# Neural-network predictions for known or invented materials (not first-principles results)

Ba4In2Te2Se5 (P4/mbm); ML-r2SCAN+rVV10; G-modulus: 19 GPa
Zn6Ca2Ge3 (10-10) surface (P-62m); ML-r2SCAN; surface energy per unit area: 0.9 J m-2
BaNa2Si3Ag2O9 (02-21) surface (R-3m); ML-RPBE; adsorption energy of atomic hydrogen at the GGA-RPBE level: 0.0 eV
NiSb on ZnO(10-10); ML-r2SCAN; interface energy: 1.2 J m-2
Ti2CCl2–1L HfSe2 interface; ML-r2SCAN+rVV10 with HSE06 band edges (remark: this method failed a lab check); E_c − E_F at the interface: 0.2 eV
SnTl5Sb3Te (P1); ML-HSEsol; estimated bandgap: 0.1 eV
Hf3B2 (R-3c); ML-PBEsol; estimated bandgap: 0.0 eV
Ga (010) bonded to Ta3N5 (110); ML-r2SCAN+rVV10 with HSE06 band edges; E_c − E_F at the interface: 0.3 eV
BiMg3Sb5 (R3m); ML-r2SCAN+rVV10; estimated bandgap: 0.0 eV
Ni4GeP10 (R3m); ML-HSE06; estimated bandgap: 0.0 eV
Ta6Zr7B3N13 (R3m), neutral missing B atom (v_B), B-rich; ML-PBEsol; defect formation enthalpy ΔH_f: 1.0 eV
TlAlF4 (001) deposited on ZnPtF6 (01-12); ML-r2SCAN+rVV10 (remark: this method failed a lab check); work of separation: 0.2 J m-2